Estimated by a model fitted to DFT

{"formula": "rhombohedral LaAlO3", "sg": "R-3c", "case": "vacancy of La next to interstitial Li", "xc": "surrogate DFT-HSE06", "binding energy (positive if they attract) (v_La(-3) + Li_i(+1) → v_La–Li_i(-2)) [eV]": 1.89}
{"formula": "beta-Ga2O3", "sg": "C2/m", "case": "In on Ga's site next to Li on Ga's site", "xc": "estimated DFT-HSE06", "binding energy (positive if they attract) (between neutral defects) [eV]": 0.08}
{"formula": "diamond cubic Si", "sg": "Fd-3m", "case": "Te on Si's site next to interstitial Cu", "xc": "surrogate DFT-HSE06", "binding energy (positive if they attract) (Te_Si(+1) + Cu_i(+1) → Te_Si–Cu_i(+2)) [eV]": -0.11}
{"formula": "CuAu-I ordered In0.5Ga0.5As", "sg": "No. 115", "case": "substitutional Se on the As site complexed with substitutional Si on the In site, an ordered alloy", "xc": "ML-predicted DFT-HSE06", "binding energy (positive if they attract) (between neutral defects) [eV]": -0.57}
{"formula": "4H-SiC", "sg": "P63mc", "case": "Pt on Si's site next to Ti on Si's site", "xc": "surrogate DFT-HSE06", "binding energy (positive if they attract) (between neutral defects) [eV]": 0.19}
{"formula": "monoclinic HfO2", "sg": "P21/c", "case": "P on O's site next to interstitial O", "xc": "estimated DFT-HSE06", "binding energy (positive if they attract) (between neutral defects) [eV]": 3.21}
{"formula": "alpha-quartz GeO2", "case": "substitutional Cd on the Ge site complexed with substitutional Nb on the Ge site", "xc": "surrogate DFT-HSE06", "binding energy (positive if they attract) (Cd_Ge(+1) + Nb_Ge(+1) → Cd_Ge–Nb_Ge(+2)) [eV]": 0.11}
{"formula": "cuprite Cu2O", "case": "substitutional Nb on the Cu site complexed with substitutional W on the Cu site", "xc": "estimated DFT-HSE06", "binding energy (positive if they attract) (between neutral defects) [eV]": 0.13}
{"formula": "wurtzite BeO", "case": "substitutional Lu on the Be site complexed with substitutional Mg on the Be site", "xc": "surrogate DFT-HSE06", "binding energy (positive if they attract) (Lu_Be(-1) + Mg_Be(0) → Lu_Be–Mg_Be(-1)) [eV]": 1.27}
{"formula": "wurtzite GaN", "sg": "No. 186", "case": "substitutional La on the Ga site complexed with a N vacancy", "xc": "ML-estimated DFT-HSE06", "binding energy (positive if they attract) (between neutral defects) [eV]": 1.31}
{"formula": "α-Al2O3", "sg": "R-3c", "case": "interstitial Cu next to interstitial H", "xc": "estimated DFT-HSE06", "binding energy (positive if they attract) (Cu_i(+1) + H_i(+1) → Cu_i–H_i(+2)) [eV]": 0.04}
{"formula": "baddeleyite (ZrO2)", "case": "substitutional C on the Zr site complexed with an O interstitial", "xc": "surrogate DFT-HSE06", "binding energy (positive if they attract) (C_Zr(0) + O_i(+2) → C_Zr–O_i(+2)) [eV]": 1.28}
{"formula": "wurtzite AlN", "case": "substitutional Mn on the Al site complexed with the H interstitial", "xc": "estimated DFT-HSE06", "binding energy (positive if they attract) (Mn_Al(+1) + H_i(+1) → Mn_Al–H_i(+2)) [eV]": -0.3}
{"formula": "alpha-quartz SiO2", "case": "substitutional Ag on the Si site complexed with the F interstitial", "xc": "ML-DFT-HSE06", "binding energy (positive if they attract) (Ag_Si(-1) + F_i(-1) → Ag_Si–F_i(-2)) [eV]": 0.74}
{"formula": "cubic BAs", "sg": "F-43m", "case": "Cl on As's site next to Si on As's site", "xc": "ML-DFT-HSE06", "binding energy (positive if they attract) (Cl_As(+2) + Si_As(-1) → Cl_As–Si_As(+1)) [eV]": 0.89}
{"formula": "HfZrO4", "sg": "Pc", "case": "Re on Hf's site next to a vacancy of Zr, an ordered alloy", "xc": "ML-predicted DFT-HSE06", "binding energy (positive if they attract) (Re_Hf(+3) + v_Zr(-2) → Re_Hf–v_Zr(+1)) [eV]": 1.42}